Approximate values from a learned model for possibly hypothetical materials (not simulated directly).

With ML-r²SCAN+U, we obtain for BaW4Se12 in Im-3m a vibrational Helmholtz free energy at 100 K of 21.9 meV atom⁻¹. Calculations on Sr3Rh4Ca16 in I4/mmm with ML-r2SCAN yield an optical reflectivity R at 550 nm of 56.2 %. With ML-r2SCAN, we obtain for orthorhombic Ta2IrAl3 in C222_1 a mean sound speed of 3.46 km/s. Calculations on monoclinic Ac2CoTiO6 in P2_1/c (temperature: 300 K) with ML-r²SCAN+U yield a Cv-weighted anharmonic phonon linewidth as % of frequency of 3.08.